These calculated values have been blurred a little, so none is exact.

The impurity segregation energy from the bulk that approximate r2SCAN (Ansatz, unrelaxed) assigns to Ga for Si in plane 3 (site 2, with 2 Ge and 2 Si as neighbours) at a contact of amorphous Ti0.50(Si,Ge)0.50 on Si0.5Ge0.5, sample 12 is -0.22 eV.
For the phosphorus impurity occupying germanium site 3 in plane 2, surrounded by 1 Ge and 3 Si, at an amorphous Ti0.33(Si,Ge)0.67 contact on Si0.5Ge0.5 (sample 3), the impurity segregation energy from the bulk expected from approximate r2SCAN (Ansatz, on VASP's structure) is -0.7 eV.
Question: For the Sn-for-Ge substitution on the amorphous side of the Ti0.33(Si,Ge)0.67/Si0.5Ge0.5 junction (sample 4, site 4, local environment: 2 Ti, 3 Ge, 1 Si), what is the impurity segregation energy from the bulk in approximate HSE06 + SOC? Answer: about -0.42 eV.
Evaluating the impurity segregation energy from the bulk for S for Si in the film (site 2, with 5 Ti and 3 Si as neighbours) at a contact of amorphous Ti0.50Si0.50 on Si, sample 1 with approximate r2SCAN (Ansatz, on VASP's structure, k points: 4) gives about -1.77 eV.
Entry for substitutional Ga on Si site 4 (6 Ti and 2 Si neighbors) in the film of the amorphous Ti0.50Si0.50/Si contact (sample 15): approximate r2SCAN (Ansatz, on VASP's structure, k points: 4) impurity segregation energy from the bulk = -0.9 eV.
Approximate HSE06 + SOC predicts the impurity segregation energy from the bulk for In_Si at the a-Ti0.50Si0.50/Si contact (plane 4, site 1, 4 Si neighbours, sample 11) to be -1.07 eV.
Property: impurity segregation energy from the bulk; system: Ga for Si in plane 1 (site 3, with 2 Ti and 4 Si as neighbours) at a contact of amorphous Ti0.33Si0.67 on Si, sample 2; approximate r2SCAN (VASP, relaxed) value: -1.2 eV.
At the approximate HSE06 (Ansatz, unrelaxed, k points: 2) level, the impurity segregation energy from the bulk for P_Si at the a-Co0.50Si0.50/Si contact (plane 2, site 1, 4 Si neighbours, sample 2) is about -1.20 eV.
As for Sb_Si at the a-Pt0.50Si0.50/Si contact (sample 2, plane 1, site 1, neighbours: 2 Pt, 2 Si), the impurity segregation energy from the bulk with approximate r2SCAN (Ansatz, on VASP's structure, k points: 4, spin orbit: False) comes out at -0.71 eV.
For Se_Si at the a-Ti0.33Si0.67/Si contact (plane 2, site 1, 4 Si neighbours, sample 1), the impurity segregation energy from the bulk at the approximate r2SCAN (VASP, relaxed) level of theory is about -1.13 eV.
The table lists the approximate HSE06 + SOC impurity segregation energy from the bulk for P_Si at the a-Ti0.50(Si,Ge)0.50/Si0.5Ge0.5 contact (sample 6, plane 1, site 3, nearest neighbours: 4 Ti, 2 Si) as about -1.68 eV.
For Sn_Si at the a-Mo0.33Si0.67/Si contact (plane 3, site 1, 4 Si neighbours, sample 3), approximate r2SCAN (VASP, relaxed, k points: 4, spin orbit: False) gives the impurity segregation energy from the bulk as about 0.2 eV.
Checked the approximate r2SCAN (VASP, relaxed, force limit: 0.01) impurity segregation energy from the bulk for the Se dopant occupying void site 2, surrounded by 2 Ti and 6 Si atoms, in the film of amorphous-Ti0.50Si0.50-on-Si contact sample 1 and got -2.2 eV.
Using approximate r2SCAN (VASP, relaxed), we find that the impurity segregation energy from the bulk for Ga_Si at the a-Co0.50Si0.50/Si contact (plane 3, site 4, 4 Si neighbours, sample 3) is about -0.22 eV.
The approximate r2SCAN (VASP, relaxed, k points: 4) result for the impurity segregation energy from the bulk of P for Ge in plane 2 (site 1, with 2 Ge and 2 Si as neighbours) at a contact of amorphous Ti0.50(Si,Ge)0.50 on Si0.5Ge0.5, sample 2 is -0.7 eV.
